Approximate values from a learned model for real and hypothetical materials:

Within ML-r²SCAN, Cu2Rh4Ti15V2W17 (I4/m, tetragonal) is found to have a cohesive energy of 6.39 eV/atom.
Within ML-r2SCAN+rVV10 shifted to the HSE06 gap, K6Te6U (R-3, rhombohedral) is found to have a birefringence at 589 nm of 0.158.
Ag5Au4La (C2/m, monoclinic) was studied in ML-r²SCAN, where its reflectance (650 nm) equals 71.7 %.
Within ML-r²SCAN, La2Rh2Sn (C2/c, monoclinic) is found to have an elastic constant (C66) of 27.2 GPa.
Within ML-r²SCAN, Pd6RuTa2 (C2/m, monoclinic) is found to have a reflectance (550 nm) of 56.8 %.
AuH8RuS2 (P-1, triclinic) was studied in ML-r²SCAN, where its elastic constant (C44) equals 10.9 GPa.
Within ML-r2SCAN+rVV10, a cubic CdTe (110)/tetragonal Bi2OS2 (001) junction is found to have an interface dipole of 0.15 eV.
As2EuOs2 (I4/mmm, tetragonal) was studied in ML-r²SCAN (remark: probably metallic, and in good metals electrons carry most of the heat), where its minimum lattice thermal conductivity equals 0.562 W/(m K).
BK3Te3 (C2/m, monoclinic) was studied in ML-r2SCAN+rVV10, where its elastic constant (C44) equals 6.0 GPa.
a trigonal SiO2 (10-10)/monoclinic CoGe (100) junction was studied in ML-r2SCAN+rVV10, where its shortest distance across equals 1.81 Å.
Within ML-r²SCAN, HfMg5Y4 (P4/mmm, tetragonal) is found to have a resistivity times mean free path along best axis of 19.5 ×10⁻¹⁶ Ω m².
MgSe2Te2Y2 (Cccm, orthorhombic) was studied in ML-r2SCAN + spin-orbit coupling, where its r2SCAN gap with the coupling equals 1.21 eV.
Cl5Cs2FNb (I4mm, tetragonal) (at 300 K) was studied in ML-r²SCAN, where its median speed (heat carriers) equals 1.55 km/s.
Within ML-r²SCAN, Ca5Ga2P6 (Pbam, orthorhombic) (at 300 K) is found to have a lattice thermal diffusivity of 2.26 mm²/s.
Within ML-r²SCAN, the (10-11) surface of C6H14N4O2 (R-3c) (from the bulk band edges) is found to have an electron affinity of 1.13 eV.
AlHfLaO5 (Pbca, orthorhombic) was studied in ML-r2SCAN shifted to the HSE06 gap, where its birefringence at 589 nm equals 0.027.
Within ML-r²SCAN, BaMnS5Tb2 (I4/mcm, tetragonal) (remark: 4f moments left out) is found to have a log moment slope with log volume of 0.10.
Sr8RhMn2O14 (C2) was studied in ML-r²SCAN, where its highest longitudinal phonon frequency at gamma equals 667 cm-1.
Within ML-r²SCAN, NbVMo (Imma) is found to have a lowest plasmon of 10.3 eV.
MnNiO6Sc2 (P-1, triclinic) was studied in ML-PBEsol+U, where its birefringence equals 0.153.
Gd2O2S (P-3m1, trigonal) was studied in ML-r²SCAN, where its elastic constant (C11) equals 201 GPa.
Within ML-r2SCAN+rVV10, NiAl(110) on SiO2(001) (α-cristobalite structure) (remark: this method failed a lab check) is found to have a work of adhesion (at most twice the metal's surface energy) of 1.68 J/m².
Within ML-r²SCAN, MgSiO3 (Pm-3m) is found to have a strongest infrared line of 487 cm-1.
As3Be2SbSi2 (C2, monoclinic) was studied in ML-DD-r2SCANH with spin-orbit coupling, where its excess of the least direct gap over the band gap by DD-r2SCANH equals 0.030 eV.